{"compound": "rubidium gold hydride (Rb7Au4H)", "space_group": "C2/m", "method": "ML-r2SCAN meta-GGA", "unscreened plasma frequency [eV]": 1.54}